Output of a DFT surrogate for known or invented materials (not first-principles results)

Calculations on tetragonal HfZn2O4 (P4_122, #91) with ML-DFT (r2SCAN) yield a bulk modulus K of 160 GPa.

With ML-r2SCAN+rVV10, we obtain for CsTl3Zn6S8 (P-3m1) a bulk modulus K of 43.1 GPa.

Calculations on rhombohedral CaSbPSe (R3m, #160) with ML-DFT (r2SCAN) yield a bulk modulus K of 50.2 GPa.

Calculations on BeGeAs2 (P-4m2) with ML-DFT (r2SCAN) yield a bulk modulus K of 78 GPa.

Calculations on cubic ZnGa4Mg (F-43m, #216) with ML-DFT (r2SCAN) yield a bulk modulus K of 60 GPa.

With ML-r2SCAN+U, we obtain for orthorhombic K3NiCO7P (Pmmn, #59) a bulk modulus K of 53 GPa.

Calculations on tetragonal ZnNi4 (I4/m, #87) with ML-DFT (r2SCAN) yield a bulk modulus K of 199 GPa.

With ML-r2SCAN+U, we obtain for triclinic Ni3Ag6Li2GeO12 (P-1, #2) a bulk modulus K of 129 GPa.

With ML-DFT (r2SCAN), we obtain for Na2Cu2TeO6 (C2/m) a bulk modulus K of 81 GPa.

With ML-DFT (r2SCAN), we obtain for trigonal YRb3Sb2O6 (P-3m1, #164) a bulk modulus K of 47.8 GPa.

Calculations on monoclinic La5O7 (C2/m, #12) with ML-DFT (r2SCAN) yield a bulk modulus K of 116 GPa.

With ML-r2SCAN+rVV10, we obtain for orthorhombic Zn4Se3Cl2 (Pmn2_1, #31) a bulk modulus K of 35.1 GPa.

With ML-DFT (r2SCAN), we obtain for BaSr3Al4 (P4/mmm) a bulk modulus K of 29.3 GPa.

Calculations on monoclinic AgK7Si4O12 (Pm, #6) with ML-DFT (r2SCAN) yield a bulk modulus K of 46.9 GPa.

With ML-DFT (r2SCAN), we obtain for orthorhombic CrV5Ca2C7 (Cmmm, #65) a bulk modulus K of 172 GPa.

With ML-r2SCAN+rVV10, we obtain for monoclinic ThAlCsSe4 (P2_1/m, #11) a bulk modulus K of 25.0 GPa.